These calculated values have been blurred a little, so none is exact.

Result for a niobium–sulfur defect pair (Nb_{Hf}–S_{O}) in monoclinic hafnium(IV) oxide (remark: a level of Nb_Hf–S_O may be missing), approximate HSE06 level, E_bind for neutral defects (isolated defects minus complex): 0.7 eV.
Our approximate r2SCAN+rVV10 with HSE06 band edges estimate of the conduction band offset (Mg4Ta2O9 relative to WSe2) for P-3c1 Mg4Ta2O9(0001) on P63/mmc WSe2(0001) is 3.9 eV.
Within the approximate HSE06 approximation, the E_bind for neutral defects (isolated defects minus complex) for a sulfur–vacancy defect pair (S_{P}–V_{P}) in ZB indium monophosphide (remark: the host may rearrange around S_P–v_P(0)) takes the value about 1.1 eV.
For cubic Si(100) covered by cubic ZnGa2O4(100), the work of interfacial separation expected from approximate r2SCAN+rVV10 is 1.9 J/m2.
With the approximate r2SCAN+rVV10 with HSE06 band edges functional, the conduction band offset (GeO2 relative to Bi12GeO20) for the trigonal GeO2(10-11)/cubic Bi12GeO20(100) interface works out to about 0.03 eV.
Using approximate HSE06, we find that the migration energy barrier Em parallel to the (0 0 1) plane for interstitial iron diffusion in MoS2 (moly disulfide) (P63/mmc, No. 194, bulk 2H, +1 charge state, unpaired electrons: 3) is 0.45 eV.
Approximate r2SCAN change in the band discontinuities ΔEv and ΔEc (In0.25Ga0.75As minus GaAs) for the Bi-on-As substitutional defect at the interface of In0.25Ga0.75As on (001)-oriented GaAs (1.56×10¹⁴ atoms/cm²): 0.00 eV.
Using approximate HSE06, we find that the E_bind for neutral defects (isolated defects minus complex) for a hafnium–magnesium defect pair (Hf_{In}–Mg_{In}) in bixbyite diindium trioxide is about 2.1 eV.
We report the approximate r2SCAN lowest obtained energy ΔE_min at 3.56 Å defect spacing and charge -1, measured from the closest-pair configuration for an arsenic–beryllium defect pair (As_{C}–Be_{C}) in C (carbon) (Fd-3m, No. 227) as 0.8 eV.
In the case of 1L MoSe2/TiTe2, the Wad (unrelaxed) from approximate r2SCAN+rVV10 is about 0.58 J/m2.
Modelling the copper Σ11(113) boundary hosting sulfur in interstitial void no. 1 with approximate r2SCAN, one finds that the ΔE_seg per defect is -0.34 eV.
With exchange and correlation described by approximate r2SCAN (VASP, unrelaxed, k points: 4), the ΔSBH for electrons for a-Ti0.33Si0.67/Si (contact sample 1, dopant: Ga_Si, plane 4, site 1, NN: 4 Si) is 0.61 eV.
